Rough figures, taken from calculations and perturbed at random

According to approximate HSE06, substitutional F on the O sublattice paired with S replacing an O atom in monoclinic HfO2 (remark: a level of F_O–S_O may be missing) has an association energy for F_O(+1) + S_O(+2) → F_O–S_O(+3) of -0.17 eV.
According to approximate HSE06, the As_N-P_N pair in wurtzite GaN (P63mc) has a binding energy (attraction positive) for As_N(+1) + P_N(0) → As_N–P_N(+1) of 0.52 eV.